Task: estimate the ML-r²SCAN+U+rVV10 shifted to the HSE06 gap result for K₂CrOCl₅ [Pnma].
Answer: Vd 13.5

Q: What does ML-DFT-PBEsol give for Zr₂Mn₃Ge [P6₃/mmc]?
A: The spin polarization ratio at the Fermi energy (absolute value) is 2.7 %.

Task: estimate the ML-DFT-r2SCAN result for MgAg3Sn2Au14 [Pmmm].
Answer: Poisson coefficient 0.432

Q: What does ML-r²SCAN+rVV10 give for Sb(HF₂)F₄ [C2/m]?
A: The cohesive energy of the solid is 3.54 eV per atom.

Task: estimate the ML-r²SCAN+rVV10 result for B₁₀H₁₅Cl [P1̄].
Answer: effective hole mass for density of states calculations 9.4 mₑ

Q: What does ML-DFT-r2SCAN give for Sr₁₀Co₂₉H₃₄ [P4/mmm]?
A: The spin polarization ratio at the Fermi energy (absolute value) is 16.0 %.

Q: What does ML-r²SCAN shifted to the HSE06 gap give for TlEu(AsO₃)₂ [C2/c]?
A: The long-wavelength refractive index is 1.93.

Task: estimate the ML-DFT-r2SCAN result for MgAg₂Ir₂ [Pmmn].
Answer: ε″ (interband, 0.5 eV) 50